Estimated by a model fitted to DFT

zinc-blende ZnS, interstitial Be atom directly beside one Te atom in place of a host S atom / surrogate HSE06 / association energy for Te_S(0) + Be_i(0) → Te_S–Be_i(0) 0.31 eV
Si3N4 (P63/m), Te in interstitial configuration in the +2 charge state, β-phase / estimated HSE06 / kinetic barrier to long-range diffusion 0.22 eV
4H-SiC (P63mc), vacancy of C next to interstitial vanadium (V, which isn't a vacancy) / ML-predicted HSE06 / binding energy (positive if they attract) (v_C(+2) + vanadium_i(+1) → v_C–vanadium_i(+3)) 1.32 eV
Ge-I, Li_i-O_i pair / estimated HSE06 / binding energy of the neutral pair 0.38 eV